| Formula | Method | Remark | Work of adhesion Wad (at most 2γ_metal) [J/m²] |
|---|---|---|---|
| film of Mg(0001) on TiSi2(001) (C49 structure) | ML-r2SCAN+rVV10 | this method failed a lab check | 1.33 |
| film of CuZn(110) on HfGeO4(001) (scheelite structure) | ML-r2SCAN+rVV10 | this method failed a lab check | 0.70 |